Machine-learning estimates, not calculations

formula & symmetry & case & method & remark & result \\
\hline
Si2N2O & Cmc21 & Na_Si-H_i pair & ML-predicted HSE06 & shallow levels aren't counted & -1/-2 thermodynamic level below the CBM 4.25 eV \\
α-Al2O3 & - & Br on O's site next to Ge on Al's site & estimated HSE06 & shallow levels aren't counted & 0/-1 transition level relative to the CBM (downward) 1.06 eV \\
β-Ga2O3 & C2/m & N atom occupying an O site paired with W substituting for Ga & surrogate HSE06 & shallow levels aren't counted & ε(+4/+2) measured down from the conduction band edge 3.64 eV \\
rock-salt MgO & - & C on O's site next to a vacancy of Mg & ML-HSE06 & shallow levels aren't counted & CBM-referenced depth of ε(+4/+3) 5.58 eV \\